Estimated by a model fitted to DFT

ML-r2SCAN+rVV10 gives a film of cubic YSe(100) on cubic NiMnSb(110) an interface separation energy of 1.5 J m⁻².
ML-r2SCAN+rVV10 predicts that a film of hexagonal Hf2S(0001) on rhombohedral Al4C3(0001) (remark: this method failed a lab check: work of separation) has an interface separation energy of 3.1 J m⁻².
ML-r2SCAN+rVV10 predicts that R-3m SrUO4(01-12) on I4/mmm BaO2(001) has an interface separation energy of 0.5 J m⁻².
ML-r2SCAN+rVV10 gives a film of orthorhombic Ni2Ge(101) on cubic BaS(100) (remark: this method failed a lab check: work of separation) an interface separation energy of 1.2 J m⁻².
ML-r2SCAN+rVV10 gives a film of tetragonal Ta2B(101) on orthorhombic LaCrO3(100) (remark: this method failed a lab check: work of separation) an interface separation energy of 3.2 J m⁻².
ML-r2SCAN+rVV10 predicts that Fd-3m YRh2(110) on Ia-3 Lu2O3(110) (remark: this method failed a lab check: work of separation) has an interface separation energy of 1.9 J m⁻².
ML-r2SCAN+rVV10 gives a film of tetragonal CaHCl(001) on hexagonal LaSeF(10-10) an interface separation energy of 0.4 J m⁻².
ML-r2SCAN+rVV10 gives P-3m1 La2O3(01-11) on I4/m Ga2Te5(100) an interface separation energy of 0.4 J m⁻².
ML-r2SCAN+rVV10 predicts that a film of tetragonal TiH2(112) on cubic SrTe(100) (remark: this method failed a lab check: work of separation) has an interface separation energy of 0.9 J m⁻².
ML-r2SCAN+rVV10 gives a film of monoclinic CuAl(001) on orthorhombic Cr3C2(001) an interface separation energy of 3.9 J m⁻².
ML-r2SCAN+rVV10 gives a film of cubic LiBr(110) on rhombohedral BiFeO3(11-20) an interface separation energy of 1.1 J m⁻².
ML-r2SCAN+rVV10 predicts that Ce(111)/Si-terminated X1 oxyorthosilicate-structured La2SiO5(010) (remark: this method failed a lab check: a work of adhesion's change between two substrates) has a work of interfacial separation per unit area of 1.3 J m⁻².
ML-r2SCAN+rVV10 predicts that a film of cubic LaMg2(110) on B2 VTc(110) has an interface separation energy of 3 J m⁻².
ML-r2SCAN+rVV10 gives Fm-3m LaH2(110) on Pm-3m ScRh3(111) an interface separation energy of 2.1 J m⁻².
ML-r2SCAN+rVV10 predicts that a film of hexagonal HfB2(0001) on rhombohedral Ni3C(10-14) has an interface separation energy of 5.2 J m⁻².
ML-r2SCAN+rVV10 predicts that P-3m1 CaMg2N2(0001) on P63/mmc InSe(0001) has an interface separation energy of 0.4 J m⁻².
ML-r2SCAN+rVV10 predicts that P4/nmm TaMoN(001) on P42/mmc PtS(001) (remark: this method failed a lab check: work of separation) has an interface separation energy of 1.1 J m⁻².
ML-r2SCAN+rVV10 gives a film of tetragonal TiAl3(112) on cubic ZrO2(110) (remark: this method failed a lab check: work of separation) an interface separation energy of 1.5 J m⁻².
ML-r2SCAN+rVV10 gives Pb(001) on WO3(010) (monoclinic tungsten trioxide structure) (remark: this method failed a lab check: a work of adhesion's change between two substrates) a work of interfacial separation per unit area of 0.5 J m⁻².
ML-r2SCAN+rVV10 gives F-43m GaAs(110) on Pnma LaScO3(001) an interface separation energy of 1.4 J m⁻².
ML-r2SCAN+rVV10 predicts that a film of monoclinic Ga2Se3(010) on cubic CuBr(110) has an interface separation energy of 0.8 J m⁻².
ML-r2SCAN+rVV10 gives Pd(111)/monoclinic tungsten trioxide-structured WO3(−101) (remark: this method failed a lab check: a work of adhesion's change between two substrates) a work of interfacial separation per unit area of 0.6 J m⁻².
ML-r2SCAN+rVV10 predicts that a film of TaN(10-10) (P-62m) on Ruddlesden-Popper Ba2ZrS4(001) (remark: this method failed a lab check: work of separation) has an interface separation energy of 2.4 J m⁻².
ML-r2SCAN+rVV10 predicts that a film of hexagonal LaZn5(0001) on tetragonal BiOCl(001) (remark: this method failed a lab check: work of separation) has an interface separation energy of 0.5 J m⁻².
ML-r2SCAN+rVV10 gives Fd-3m TiW(110) [bcc (110)] on Fm-3m TiC(100) an interface separation energy of 4.3 J m⁻².
ML-r2SCAN+rVV10 gives Y(0001)/zircon-structured HfSiO4(101) (remark: this method failed a lab check: a work of adhesion's change between two substrates) a work of interfacial separation per unit area of 2 J m⁻².
ML-r2SCAN+rVV10 predicts that a film of cubic RbCaF3(110) on zinc-blende AlSb(100) has an interface separation energy of 0.7 J m⁻².
ML-r2SCAN+rVV10 predicts that P63/mmc Be(10-10) on P42/mnm MoO2(001) has an interface separation energy of 3.2 J m⁻².
ML-r2SCAN+rVV10 gives Ba(110)/C49-structured HfSi2(101) (remark: this method has passed no lab check, and failed one on pairs that react) a work of interfacial separation per unit area of 1.8 J m⁻².
ML-r2SCAN+rVV10 predicts that a film of cubic V3Sb(110) on trigonal Co2AlSi2(0001) has an interface separation energy of 4.9 J m⁻².
ML-r2SCAN+rVV10 predicts that P-62m Pd2Si(0001) on I41/amd Sn(100) has an interface separation energy of 2.1 J m⁻².
ML-r2SCAN+rVV10 gives P63/mmc Os(0001) on I41md NbAs(001) an interface separation energy of 5.5 J m⁻².